# Estimates from a network trained on simulations for real and hypothetical materials (not calculations)

With ML-r2SCAN, we obtain for CrMnRuSb in F-43m a bulk modulus of 147 GPa.
Calculations on interstitial H in CdGeAs2 in I-42d with an ML model of the study of a defect (r2SCAN, against HSE06's band edges) (remark: further charges may be stable) yield a defect's formation energy in mid-gap, under the growth that favours it of 1.31 eV.
Calculations on FrK5Np2US8 in P6_3/mmc with ML-r2SCAN+rVV10 yield a hole mass of 4.8 m_e.
Calculations on Na2S5(001) [Pnma] with a CdSe(110) [F-43m] overlayer, fit 3 with ML-r2SCAN+rVV10 with HSE06 band edges yield a valence offset (film less substrate) of 0.13 eV.
Calculations on a-MgGaOx (Mg:Ga = 83:17) with ML-r2SCAN+rVV10 (remark: a learned potential made the glass) yield a formation energy of -2.67 eV/atom.
Calculations on the (010) surface of MgV2O6 in Pnma (from the bulk band edges) with ML-r2SCAN yield an ionization energy of 8.40 eV.
Calculations on HfCoAsTe in R3m with ML-r2SCAN+rVV10 yield a formation energy of -0.59 eV/atom.
Calculations on a (101)-oriented surface of HfCo2Mo4N4 in I4_1/amd with ML-r2SCAN yield a work function of 4.11 eV.